Estimates, from a fitted model

# ML-estimated formation energy [eV/atom]
As₂Mn: -0.27
Ag₁₄Cr₂Nb₂O₁₅: -1.15
MnK₇O₄: -1.35
OS₃: -0.39
PdFe₂: -0.07
NaMgN: -0.54
SiSnPd: -0.40
PbH₃CCl₃: -0.57
CdAgCl3: -1.06
SnTb₃Se₃F₅: -3.04
CdLi: -0.28
CuSb: -0.03
CrCl4 (C2/m): -1.09
Si₀.₀₂PdO₀.₉₈: -0.66
In₃O: -0.61
TaNaI₆ (P2₁/c): -0.72
Mn₃N₁.₅₆O₀.₃₉: -0.60
Pb2Pt: -0.24
Cr3Se: -0.24
Ba3Ga0.23Co1.77O6: -2.34
Ta₀.₉₇V₀.₀₃C₀.₉₉₆: -0.73
TiO₇Cl₂: -0.79
K₂Se₂: -1.10
MnK₂O₃: -1.90